# Approximate values from a learned model for possibly hypothetical materials (not first-principles results)

| compound | symmetry | theory | result |
|---|---|---|---|
| orthorhombic Sr3V2Zn2Co2F18 | Pmn2_1, No. 31 | ML-r²SCAN+U shifted to the HSE06 gap | optical birefringence at 589 nm 0.021 |
| tetragonal La15Mg7Al7InGa14 | I-4m2, No. 119 | ML-r2SCAN | C33 95 GPa |
| Y40Pd3Rh21 | P31m | ML-r2SCAN | N(EF) 0.7 per eV per atom |
| Li6Ca5U2ZnSeS13 | P-1 | ML-r²SCAN and r²SCAN+rVV10 | n 2.3 |